Throughout this document, values are a machine-learned model's estimates of what the named functional would produce, not calculations or measurements. Some random noise has been added.

Note that the ML-predicted r²SCAN minimum segregation energy (interface minus semiconductor interior, at the most favourable site) for the Ti$_{2}$Cu$_{3}$/Ge(001) interface with the Cl_i defect (remark: an idealized interface) is -3.1 eV.
For the minimum segregation energy (interface minus semiconductor interior, at the most favourable site) of substitutional Zn on the Ge site placed at the CuGa$_{2}$-on-Ge(110) interface (remark: an idealized interface), ML-predicted r²SCAN yields about -0.4 eV.
With the ML-predicted r²SCAN functional, the segregation energy for an interface between In (body-centred tetragonal) and Ge(110) containing an extra Na atom between lattice sites (remark: an idealized interface) works out to -1.06 eV.
For substitutional As at an interface site in the Ho$_{0.7}$Si$_{0.3}$O$_{1.41}$N$_{0.16}$/Ge(001) stack (remark: an idealized interface; a learned potential made the glass), the interfacial segregation energy at the ML-predicted r²SCAN level of theory is -0.45 eV.
For the interfacial segregation energy of Hf$_{3}$Rh$_{5}$ on Ge(001) with Ga on the Ge sublattice at the interface (remark: an idealized interface), ML-predicted r²SCAN yields about -0.3 eV.
Evaluating the segregation energy (dopant energy at the best interface site minus that inside the semiconductor) for Al on the Si sublattice at the NbPt$_{2}$/Si(110) interface (remark: an idealized interface) with ML-predicted r²SCAN gives -1.9 eV.
With exchange and correlation described by ML-predicted r²SCAN, the segregation energy (best interface site versus semiconductor bulk, negative values favour pile-up) for the PtGe/Si(111) interface with the Ti interstitial (remark: an idealized interface) is -1.43 eV.
ML-predicted r²SCAN puts the bulk-to-interface segregation energy for interstitial O at the SiGe(110) face beneath a layer of NiSi (MnP type) (remark: an idealized interface) at -2.8 eV.
The ML-predicted r²SCAN number for the segregation energy of an interstitial H atom located at the Ge(001)/RhSi boundary (remark: an idealized interface) is -1.2 eV.
Applied to the Cl interstitial at the plane of contact between Cr and SiGe(001) (remark: an idealized interface), ML-predicted r²SCAN gives the segregation energy (negative when the best interface site is more stable than a site inside the semiconductor) as -2.25 eV.
ML-predicted r²SCAN | substitutional Te placed at the Lu$_{3}$Si$_{5}$ (AlB2 type with ordered vacancies)-on-Ge(001) interface (remark: an idealized interface) | bulk-to-interface segregation energy | about -2.8 eV
The ML-predicted r²SCAN data give the best-site segregation energy for a single Sn atom replacing Si located at the SiGe(001)/HfN$_{0.52}$O$_{1.22}$ boundary (remark: an idealized interface; a learned potential made the glass) as -0.2 eV.
The ML-predicted r²SCAN data give the segregation energy (final minus initial energy as the dopant leaves the semiconductor interior for the best interface site) for the PdGe (MnP type)/Si(111) heterointerface hosting an extra Cr atom between lattice sites (remark: an idealized interface) as -1.84 eV.
In the ML-predicted r²SCAN description of the Ge_Si substitutional defect at an interface site in the TaCr$_{2}$/Si(111) stack (remark: an idealized interface), the segregation energy per atom (most stable interface position minus a position inside the semiconductor) is about -0.3 eV.
Going by ML-predicted r²SCAN, the dopant segregation energy (positive if the dopant prefers the semiconductor interior to every interface site) for one C atom in an interstitial position at the boundary between Ge(001) and a film of Al (remark: an idealized interface) should be about -3.61 eV.
Evaluating the segregation energy (minimum dopant energy over interface sites minus its energy within the semiconductor) for interstitial Pd at the plane of contact between PtGe$_{2}$ (CaCl2 type) and Si(110) (remark: an idealized interface) with ML-predicted r²SCAN gives -1.7 eV.
Here the minimum segregation energy (interface minus semiconductor interior, at the most favourable site) for one Ni atom in an interstitial position at the boundary between Si(111) and a film of Pd$_{2}$Ge (Fe2P type) (remark: an idealized interface) is given by ML-predicted r²SCAN as -0.76 eV.
